cubic Ti-Co compound TiCo (Pm-3m), (Co_Ti + Ti_Co) defect complex, charge: 0
functional: ML-DFT-r2SCAN
site-exchange energy for two neighboring atoms: 2.5 eV

tetragonal iron gallium selenide FeGa₂Se₄ (I-4), (100) face, from the bulk band edges
functional: ML-r²SCAN+rVV10
E_vac − E_VBM: 5.8 eV